According to ML-r²SCAN+rVV10 with HSE06 band edges, I4/mmm In(001) on R-3 Te4O9(0001) (remark: this method failed a lab check) has an n-type barrier height of 0.37 eV.

At the ML-r²SCAN+rVV10 with HSE06 band edges level, Pm-3n Mo3Si(111) on Imma Zn2SnO4(001) [spinel (100)] (remark: this method failed a lab check) shows an n-type barrier height of 0.02 eV.

At the ML-r²SCAN+rVV10 with HSE06 band edges level, monoclinic MoO2(10-1)/rhombohedral Bi2Se3(0001) (remark: this method failed a lab check) shows an n-type barrier height of -0.40 eV.

At the ML-r²SCAN+rVV10 with HSE06 band edges level, cubic TiW(100) [bcc (100)]/trigonal Mg3Nb6O11(01-12) (remark: this method failed a lab check) shows an n-type barrier height of 0.48 eV.